Estimates, from a fitted model

Columns: ML-estimated in-plane lattice constant [nm]; ML-estimated coefficient of thermal expansion [10⁻⁶/K]; ML-estimated total thermal conductivity [W/(cm K)]; ML-estimated Debye temperature θ_D [K]
CeGaSb [No. 191]: 0.4574 15 0.0214 230
Ba10Al3Ru [P63/mmc]: 0.964 21 0.0055 120
BaF2GaO3Rh [No. 176]: 0.4910 13 0.0278 350
CoMnNiRu [No. 225]: 0.3781 11 0.405 420
Cd0.997Mg0.003GeAs2 [No. 122]: 0.5958 6.5 0.0460 240
Mg5Rh1.8Co0.2 [No. 194]: 0.740 17 0.316 350
MnOSrTe [No. 129]: 0.4412 13 0.0250 230
Ba2MnZn2P2O2 [I4/mmm]: 0.4109 15 0.0197 270
Ga8La15N25 [No. 167]: 0.706 10 0.0329 390
Mn2Hg2SeCl6 [Fd-3m]: 1.176 21 0.0064 160
Mn4SmTa [No. 194]: 0.5784 13 0.0453 310
Rh2Sb2Tb [No. 139]: 0.4362 13 0.142 240
HgBr1.96Cl0.04 [P63mc]: 0.6225 36 0.00465 100
Ho6NiSb2 [P-62m]: 0.846 13 0.0351 210
GaKTe2 [No. 166]: 0.862 28 0.0126 160
Cu3In4Ta [No. 215]: 0.6128 16 0.276 250
Ag0.98Au0.02CrSe2 [No. 160]: 0.3721 10 0.00495 170
F2In [No. 136]: 0.6075 19 0.0313 220
B3Ba3Ca4F5O9 [No. 186]: 0.779 14 0.0207 390
Ba1.6Sr0.4Eu3Mn2Cu2O12 [No. 139]: 0.4090 11 0.0259 380
Zn3SbN [Pm-3m]: 0.4308 16 0.0458 260
Mn2Na2O17Ru2Sr6 [No. 194]: 0.5719 13 0.0167 410
N2SrZn10 [No. 134]: 0.826 19 0.148 300
ErFe2Ir15.88Cd4.12 [No. 227]: 0.884 8 0.102 260
Ba2Se [Fm-3m]: 0.5689 22 0.0499 160
Au3AsSe4 [I-42m]: 0.6271 11 0.0072 140
EuHMnP [No. 129]: 0.3985 17 0.0432 310
K3Er2Br9 [R-3c]: 0.967 30 0.0069 140
Al2La2Yb [No. 139]: 0.665 14 0.0422 210
ISTi [No. 166]: 0.3790 19 0.0207 200
Ta0.7Ti0.3B2 [No. 191]: 0.3145 6.3 0.74 750
PtTb4Zn [No. 216]: 1.322 13 0.0094 200